Machine-learning estimates, not calculations

1. PtCoO2(0001) (R-3m)/SrTl(111) (Pm-3m): ML-r²SCAN+rVV10 work of separation (WoS) 3.48 J/m²
2. Nb3Ge(111) (Pm-3n)/TiGa3(112) (I4/mmm): ML-r²SCAN+rVV10 work of separation (WoS) 3.26 J/m²
3. TaB(101)/K(110) interface: ML-r²SCAN+rVV10 (remark: this method has passed no lab check, and failed one on pairs that react) interfacial cleavage energy 1.04 J/m²
4. VN(100) (Fm-3m)/Os(10-10) (P63/mmc): ML-r²SCAN+rVV10 work of separation (WoS) 3.23 J/m²
5. Ni(100) (Fm-3m)/RbCaF3(100) (Pm-3m): ML-r²SCAN+rVV10 (remark: this method failed a lab check: work of separation) work of separation (WoS) 0.6 J/m²
6. C2/m CoGe(001) on P63/mmc Ta3AlC2(0001): ML-r²SCAN+rVV10 work of separation (WoS) 4.41 J/m²
7. Cu3Al(100) (Pmmn)/Hf(10-10) (P63/mmc): ML-r²SCAN+rVV10 work of separation (WoS) 3.6 J/m²
8. YSi2(103) (I41/amd)/CaGa2As2(10-14) (R-3m): ML-r²SCAN+rVV10 (remark: this method failed a lab check: work of separation) work of separation (WoS) 0.97 J/m²
9. Ni3S2(21-31) (R32)/Ti3Al(10-10) (P63/mmc): ML-r²SCAN+rVV10 work of separation (WoS) 3.4 J/m²
10. TiPtSn(110) (F-43m)/Cs2P3(111) (Fmmm): ML-r²SCAN+rVV10 work of separation (WoS) 1.04 J/m²
11. Re(0001) on Ta2O5(110) (B-type pentoxide structure): ML-r²SCAN+rVV10 (remark: this method failed a lab check: a work of adhesion's change between two substrates) interfacial cleavage energy 1.64 J/m²
12. Ho(0001) (P63/mmc)/Na(110) (Im-3m): ML-r²SCAN+rVV10 work of separation (WoS) 1.04 J/m²
13. La(111) on NbO(110) (niobium monoxide structure): ML-r²SCAN+rVV10 (remark: this method has passed no lab check, and failed one on pairs that react) interfacial cleavage energy 3 J/m²
14. IrGe4(10-11) (P3121)/CuS(0001) (P63/mmc): ML-r²SCAN+rVV10 work of separation (WoS) 1.37 J/m²
15. I4/mmm WSi2(101) on Pnma MoGe2(001): ML-r²SCAN+rVV10 work of separation (WoS) 3.37 J/m²
16. Re(0001) (P63/mmc)/IrO2(110) (P42/mnm): ML-r²SCAN+rVV10 work of separation (WoS) 3.26 J/m²